Task: estimate the ML-DFT-r2SCAN result for a neutral Sc-site vacancy (V_Sc) in La₇ScS₁₂ in C2/c, No. 15 (Sc-rich limit).
Answer: defect formation energy 8.58 eV

Task: estimate the ML-DFT-r2SCAN result for the (110) face of K₂HfW₃O₁₂ in P4₃32, No. 212.
Answer: surface energy 0.78 J/m²

Task: estimate the ML-DFT-r2SCAN result for the (112) face of Li₈Sr₅MgC₄N₁₂ in C2/m, No. 12.
Answer: surface energy 0.72 J/m²

Q: What does ML-DFT-r2SCAN give for ErNb in Pm3̄m, No. 221?
A: The plasma frequency is 5.50 eV.